single-layer h-BN contacted by ZrSiSe by ML-r2SCAN+rVV10 with HSE06 band edges (remark: this method failed a lab check) -> electron Schottky barrier 3.8 eV
hexagonal Ca2InAlO5 (space group P63/mmc, hexagonal) by ML-DFT-r2SCAN -> electronic part of the relative permittivity at the r²SCAN level 3.4
AlGaN2(000-1) contacted by ErGa2 by ML-r2SCAN with HSE06 band edges (remark: this method failed a lab check; 4f levels left out) -> electron Schottky barrier 1.8 eV
Ga(010) coating on TaSi2(10−11) by ML-r2SCAN+rVV10 (remark: this method failed a lab check) -> work of separation 2.3 J/m^2
orthorhombic POBrF2 (111) (space group Pnma, orthorhombic) by ML-r2SCAN+rVV10 -> surface energy 0.1 J/m^2
crystalline Cr3W on top of amorphous Al2O3 by ML-DFT-r2SCAN (remark: a learned potential made the glass) -> unrelaxed W_ad 2.8 J/m^2
amorphous silicon magnesium lanthanum aluminum oxide (Si0.41Mg0.3La0.15Al0.14O1.555) by an ML model of a learned potential -> dens. 3.3 g/cc
cubic ZnO (space group F-43m, cubic), Cu interstitial (Cu_i) by ML-r2SCAN with HSE06 band edges (remark: further charges may be stable) -> (+1/0) defect level above the top of the valence band 2.4 eV
Fe3GeAs2 (space group P6/mmm), (11-21) surface by ML-DFT-r2SCAN -> work function Φ 4.6 eV
Zn3Ga2Al3 (space group Cmcm), neutral Zn vacancy, Zn-rich by ML-DFT-r2SCAN -> formation energy 0.1 eV
triclinic Mg4SnSb4 (010) (space group P-1, triclinic), from the bulk band edges by ML-DFT-HSE06 -> ionization potential (IP) 4.7 eV
trigonal PtSiO4 (space group P-31m, trigonal) by ML-DFT-r2SCAN -> high-frequency relative permittivity 6.1
orthorhombic Mg3WN4 (space group Pmn21, orthorhombic), vanadium-for-Mg substitution by ML-DFT-HSE06 (remark: further charges may be stable) -> (+1/0) defect level above the top of the valence band 3.1 eV
monoclinic BaGa2Si2O8 (space group C2/c, monoclinic), Cr-for-Ga substitution (CrGa) by ML-DFT-HSE06 (remark: further charges may be stable) -> (+1/0) defect level above the top of the valence band 3.0 eV
Gd2BiO2(001)/Al2Ge2O7(100) Schottky contact by ML-r2SCAN+rVV10 with HSE06 band edges (remark: this method failed a lab check; 4f levels left out) -> electron Schottky barrier 1.1 eV
orthorhombic TbErBr3 (space group Pbam, orthorhombic), Te-for-Br substitution (TeBr) by ML-r2SCAN+rVV10 with HSE06 band edges (remark: further charges may be stable; 4f levels left out) -> (+1/0) defect level above the top of the valence band 0.2 eV
hexagonal LaMoHg (space group P-62m, hexagonal) by ML-DFT-r2SCAN -> E_f -0.1 eV/atom
monoclinic SrGe2O5 (space group C2/c, monoclinic) by ML-DFT-r2SCAN -> compression modulus 133 GPa
tetragonal BaLa14Y5Hf2Cd2 (space group P4/mmm, tetragonal) by ML-DFT-r2SCAN -> compression modulus 30 GPa
amorphous As41Si17Hf42 by ML-DFT-r2SCAN (remark: a learned potential made the glass) -> ε_s 18
rhombohedral GdFeO3 (space group R3c, rhombohedral), vacancy-mediated Fe self-diffusion, ion charge: 1, path: the easiest by ML-r2SCAN+U on a learned potential's paths -> diffusion barrier 1.9 eV
Ru3Ca on amorphous ZrO2 by ML-DFT-r2SCAN (remark: a learned potential made the glass) -> unrelaxed W_ad 2.7 J/m^2
P6322 BaAl2O4(0001) on R-3m KTbS2(10-14) by ML-r2SCAN+rVV10 with HSE06 band edges (remark: 4f levels left out) -> barrier height for holes going from BaAl2O4 to KTbS2 -2.0 eV
HfVN (space group P4/nmm) by ML-DFT-r2SCAN -> electrical resistivity at 300 K 18 μΩ cm
Ni(100)/AgAlSe2(103) junction by ML-r2SCAN+rVV10 (remark: this method failed a lab check) -> work of separation 2.2 J/m^2
orthorhombic CaThO3 (space group Pnma, orthorhombic) by ML-r2SCAN, quasi-harmonic to first order -> mean linear thermal expansion coefficient at room temperature from r2SCAN 10 10⁻⁶/K
GaN(0001) contacted by Y2C by ML-r2SCAN with HSE06 band edges (remark: this method failed a lab check) -> electron Schottky barrier 0.9 eV
hexagonal Pt3IrO8 (space group P63mc, hexagonal), temperature: 300 by ML-DFT-r2SCAN -> isotopically pure average lattice thermal conductivity at room temperature (r2SCAN, BTE) 54 W/mK
monoclinic GdAcO2(O2) (space group Cm, monoclinic) by ML-DFT-r2SCAN -> compression modulus 129 GPa
monoclinic MnIn2Te3Se (space group P2/c, monoclinic) by ML-r2SCAN+rVV10 -> average electron effective mass 0.4 m_e
tetragonal SrVNiAs2 (112) (space group I-4m2, tetragonal) by an ML model of the study of adsorption in HSE06+D4 (starting from r2SCAN's structures) -> HSE06+D4 adsorption energy of oxygen -1.2 eV
amorphous Ti1O1.71N0.19 on Ga2AsP by ML-r2SCAN with hybrid band edges (remark: a learned potential made the glass; this method failed a lab check) -> conduction-edge offset (barrier for electrons) 0.0 eV